Machine-learning estimates, not calculations

When Ga migration by the interstitial mechanism in Si3N4 (P63/m) (β-phase, charge +3) is calculated with surrogate r²SCAN, the migration barrier is 0.14 eV. We ran surrogate r²SCAN on Cd(i) diffusion in strontium titanate (I4/mcm) (tetragonal, 2+ charge state) and found that its migration barrier is 0.96 eV. We ran ML-estimated HSE on Te(i) diffusion in zirconium silicate (I41/amd) (zircon-type, neutral charge state) and found that its migration barrier is 0.34 eV. We ran estimated HSE on Pd migration by the interstitial mechanism in YF3 (Pnma) (orthorhombic, charge +2) and found that its migration barrier is 1.81 eV. When vacancy-assisted diffusion of substitutional tantalum on silicon sites in silicon (neutral charge state) is calculated with ML-estimated HSE, the migration barrier is 2.18 eV. When Mn(i) diffusion in scandium oxide (Ia-3) (bixbyite, 2+ charge state) is calculated with estimated r²SCAN, the migration barrier is 1.05 eV. We ran ML-r²SCAN on Se(i) diffusion in germanium dioxide (P3121) (α-quartz, neutral charge state) and found that its migration barrier is 1.02 eV. When vacancy-assisted diffusion of substitutional selenium on oxygen sites in hafnium oxide (P21/c) (monoclinic, 2+ charge state) is calculated with surrogate r²SCAN, the migration barrier is 2.76 eV. When Sb(i) diffusion in gallium phosphide (3+ charge state) is calculated with ML-estimated r²SCAN, the migration barrier is 1.59 eV. When Si migration by the interstitial mechanism in HfZrO4 (Pc) (ordered ferroelectric, charge 0) is calculated with ML-r²SCAN, the migration barrier is 1.29 eV. We ran surrogate r²SCAN on vacancy-assisted diffusion of substitutional yttrium on germanium sites in germanium (3+ charge state) and found that its migration barrier is 1.93 eV. We ran estimated HSE on Ti(i) diffusion in cuprous oxide (Pn-3m) (cuprite, 2+ charge state) and found that its migration barrier is 0.73 eV. We ran surrogate HSE on vacancy-assisted diffusion of substitutional calcium on carbon sites in silicon carbide (F-43m) (3C, 2+ charge state) and found that its migration barrier is 5.04 eV. We ran ML-estimated HSE on vacancy-assisted diffusion of substitutional arsenic on yttrium sites in yttrium oxyfluoride (R-3m) (rhombohedral, 1- charge state) and found that its migration barrier is 3.11 eV. When As(i) diffusion in beryllium oxide (P63mc) (wurtzite, neutral charge state) is calculated with ML-estimated r²SCAN, the migration barrier is 0.99 eV. We ran ML-predicted r²SCAN on Cr(i) diffusion in titanium dioxide (P42/mnm) (rutile, 2+ charge state) and found that its migration barrier is 1.17 eV. We ran estimated r²SCAN on Lu(i) diffusion in IGZO (P2/m) (ordered crystalline, 3+ charge state) and found that its migration barrier is 1.53 eV. We ran ML-estimated r²SCAN on vacancy-assisted diffusion of substitutional iron on tin sites in tin dioxide (P42/mnm) (rutile, neutral charge state) and found that its migration barrier is 3.22 eV. We ran ML-r²SCAN on Te migration by the vacancy mechanism in Rh (Fm-3m) (fcc, on Rh's site, paired with a vacancy of Rh) and found that its migration barrier is 1.88 eV. When Au(i) diffusion in aluminum arsenide (1- charge state) is calculated with estimated r²SCAN, the migration barrier is 0.71 eV. We ran estimated HSE on N migration by the vacancy mechanism in Y3Al5O12 (Ia-3d) (garnet, on O's site, paired with a vacancy of O, charge +3) and found that its migration barrier is 1.51 eV. When Re(i) diffusion in gallium nitride (3+ charge state) is calculated with surrogate HSE, the migration barrier is 1.52 eV. We ran ML-predicted r²SCAN on Pd(i) diffusion in gallium oxide (C2/m) (β-phase, 4+ charge state) and found that its migration barrier is 1.5 eV. We ran ML-estimated r²SCAN on Ti(i) diffusion in tin monoxide (P4/nmm) (tetragonal, 4+ charge state) and found that its migration barrier is 1.04 eV.